Estimated by a model fitted to DFT

## TaNi2(110) on a Cu2MgSiSe4(010) substrate
surrogate r2SCAN+rVV10 results
remark: this method failed a lab check: work of separation
work of separation: 1.72 J/m²

## PtTe(0001) on a fcc Co(100) substrate
surrogate r2SCAN+rVV10 results
work of separation: 1.88 J/m²